Values estimated by a neural network for possibly hypothetical materials (not calculations).

Zr in #191, isolated In solute atom by ML-DFT (r2SCAN) => heat of solution with respect to the pure elemental solute -0.9 eV
β-Al0.75In0.5Ga0.75O3/β-Al1.5In0.5O3 on β-Ga2O3(001) by an ML model of a dielectric-dependent hybrid with spin–orbit coupling (remark: this method failed a lab check) => VBM of β-Al$_{0.75}$In$_{0.5}$Ga$_{0.75}$O$_3$ relative to β-Al$_{1.5}$In$_{0.5}$O$_3$ 0.4 eV
SrMg$_2$Cl$_6$ (strontium magnesium chloride) in #162, (0001)-oriented surface by ML-DFT (r2SCAN) => ionization potential 8.0 eV
amorphous Ti55Pb45 oxide by ML-r2SCAN+rVV10 (remark: a learned potential made the glass) => elastic modulus (E) 56 GPa
film of Hf(0001) on cubic CdSe(110) by ML-r2SCAN+rVV10 with HSE06 band edges (remark: this method failed a lab check) => n-SBH -0.4 eV
Y2Mo3O12 in Pba2, Sm on Y's site, in the growth that favours it most by ML-r2SCAN with HSE06 band edges (remark: further charges may be stable) => formation energy with the Fermi level at midgap 0.2 eV
amorphous Zn0.6Mg0.4O1 on Ga2AsP by ML-r2SCAN with hybrid band edges (remark: a learned potential made the glass; this method failed a lab check) => electron barrier height -0.3 eV
interface between largely disordered LaRe and amorphous HfO$_2$ by ML-DFT (r2SCAN) (remark: a learned potential made the glass) => unrelaxed interfacial separation energy per unit area 3.5 J m⁻²